Estimated by a model fitted to DFT

Formula  Symmetry  Case  Theory  Result
MgO  Fm3̄m  Zr–Fe complex (Zr_Mg–Feᵢ)  ML-estimated HSE06  pairing energy (neutral pair from neutral constituents, isolated defects minus complex) 0.71 eV
zinc-blende SiGe  F4̄3m  Zn–Zn complex (Zn_Ge–Zn_Si), alloy in an ordered configuration  surrogate HSE06  pairing energy (EF = Ev + Eg/2, isolated defects minus complex) -0.19 eV